According to ML-DFT (r2SCAN), a-IGZO (In:Zn:Ga = 64:23:13) (remark: a learned potential made the glass) has a static dielectric constant ε0 of 15.1. According to ML-hybrid DFT (HSE06), Sc3AsSe3 (Pm-3m) has a predicted band gap Eg of 0.09 eV. According to ML-r²SCAN and HSE06, Mg2Cr3VS8 (R-3m, No. 166) has a high-frequency dielectric constant of 6.41. At the ML-hybrid DFT (HSE06) level, CaPt3P2F2 (Pmmn, No. 59) shows a predicted band gap Eg of 0.00 eV. According to ML-r²SCAN+rVV10, the (111) facet of lutetium sesquiselenide (Ia-3, No. 206) has a VBM depth below vacuum of 5.77 eV. At the ML-r²SCAN+rVV10 level, KBaBiO4 (P-4m2, No. 115) shows a valence-band hole effective mass of 3.9 m_0. At the ML-DD-RSH-CAM level, silver incorporated on the sulfur sublattice in Zn2GeS2 (Imm2, No. 44) (remark: further charges may be stable) shows a (0/-) defect level above the top of the valence band of 1.24 eV. At the ML-DFT (r2SCAN) level, lutetium molybdate (C2/c, No. 15) shows a static dielectric constant κ of 12.7.